At the ML-r²SCAN level, IGZO glass (In:Ga:Zn = 51:38:11) (remark: a learned potential made the glass) shows a static dielectric constant of 14.3.